Estimates for ideal, clean interfaces

estimated r2SCAN+rVV10 run on Cmcm YGe3(010) on F-43m YPtSb(110) (remark: this method failed a lab check: work of separation) finished: work of separation = 1.89 J/m^2
estimated r2SCAN+rVV10 run on V₃Sn(110) on cesium hexachloroplatinate (100) (remark: this method failed a lab check: work of separation) finished: work of separation = 1.49 J/m^2